A machine-learned model estimated all of the following values to approximate the stated functional; they are not calculations or measurements. Some random noise has been added.

The ML-r2SCAN relaxed separation work (lower of the values for leaving the impurity on the film or on the substrate) for the V(110)/Mn5Si3-type Ti₅Si₃(101̄0) stack with F at a dose of 5.3e14 cm^-2 between the layers (remark: not checked against measurements) is about 2.4 J m-2.
If ML-HSE06 is used for a P–Ga defect pair (PO–GaTi) in tetragonal strontium titanium oxide (#140), the resulting association energy (neutral defects, energy cost of separating the pair) is 1.5 eV.
Within ML-HSE06, the binding energy (positive if they attract) (between neutral defects) for Au on Ga's site next to C on Ga's site in zinc-blende GaP (F-43m) comes to about 1.66 eV.
Evaluating the association energy for neutral pair from neutral constituents (positive means attraction) for a complex of phosphorus substituting for silicon and a sodium interstitial defect in zinc-blende CSi with ML-HSE06 gives 1.17 eV.
In this work, the work of separation after relaxation for Cr(110) on anti-CdI2-type Ta₂C(011̄2) with H at 1/3 monolayer coverage where the two meet (remark: not checked against measurements) at the ML-r2SCAN level is 3.5 J m-2.
